Machine-learning estimates, not calculations

When a complex of Re on the C site and a Ni atom at an interstitial site in 4H-SiC is calculated with surrogate HSE06, the binding energy of the complex formed via Re_C(-1) + Ni_i(0) → Re_C–Ni_i(-1) is 1.21 eV. When substitutional La on the Zr site directly beside Ge at a site normally held by Hf in Hf0.5Zr0.5O2 in hafnia's polar orthorhombic form, with Hf and Zr in alternate (001) planes is calculated with surrogate HSE06, the stabilization energy of the pair in Ge_Hf(0) + La_Zr(0) → Ge_Hf–La_Zr(0) is 0.69 eV. When a single Sc atom replacing Si next to Ag substituting for Si in HfSiO4 [I41/amd] is calculated with ML-HSE06, the charge-neutral pair binding energy is 0.6 eV. We ran ML-estimated HSE06 on an As interstitial beside substitutional Mn on the Ga sublattice in zinc-blende GaAs and found that its binding energy (positive if they attract) (Mn_Ga(-1) + As_i(+1) → Mn_Ga–As_i(0)) is 1.18 eV. When W on Al's site next to interstitial Cl in theta-Al2O3 is calculated with ML-estimated HSE06 (remark: shallow levels aren't counted), the transition level above valence band (-1/-2) is 6.29 eV. When Se at an O site next to a Zr_Al substitution in rhombohedral LaAlO3 [R-3c] is calculated with ML-HSE06, the binding energy associated with Se_O(+2) + Zr_Al(+1) → Se_O–Zr_Al(+3) is -0.1 eV. When As_int^+3 in HfO2 (polar orthorhombic) is calculated with ML-estimated HSE06, the migration barrier is 2.17 eV. We ran estimated HSE06 on Mg substituting for Zn and one P atom in place of a host O atom side by side in wurtzite ZnO [P63mc] (remark: shallow levels aren't counted) and found that its position of the +1/0 level above the VBM is 1.02 eV. When the first-neighbour pair formed by Si occupying one Ga site and Re on the Ga sublattice in wurtzite GaN [P63mc] is calculated with ML-HSE06, the defect-pair binding energy for Re_Ga(+2) + Si_Ga(+1) → Re_Ga–Si_Ga(+3) is -0.9 eV. When F on O's site next to Sc on Si's site in α-quartz SiO2 is calculated with ML-HSE06, the binding energy evaluated at mid-gap is 2.47 eV. We ran ML-predicted HSE06 on As at a site normally held by Sn as a nearest neighbour of N on the O sublattice in litharge-type SnO and found that its binding energy with the Fermi level at mid-gap is 0.56 eV. When an extra, interstitial Li atom beside a Co interstitial in cubic In2O3 is calculated with ML-HSE06, the binding energy of the pair in charge state +4 is -0.88 eV. When the Al_Ga-Cr_i complex in β-Ga2O3 is calculated with surrogate HSE06, the binding energy when E_F lies at mid-gap is 0 eV. When Ge on the In site paired with a Ga vacancy in CuAu-I ordered InGaAs2 [P-4m2] (an ordered alloy) is calculated with ML-HSE06, the Fermi-level-dependent binding energy at the conduction band's bottom is 0.84 eV. We ran ML-estimated HSE06 on Si on the O sublattice with B substituting for Ge as its nearest neighbour in α-quartz GeO2 (remark: shallow levels aren't counted) and found that its -2/-3 transition level relative to the CBM (downward) is 0.13 eV. When the Lu interstitial with charge +1 in ZrO2 (monoclinic) is calculated with ML-HSE06, the migration barrier is 2.27 eV.